- orthorhombic Ga₃SbAs₂ in Imm2, orthorhombic: ML-hybrid DFT (HSE06) ion-clamped dielectric constant 12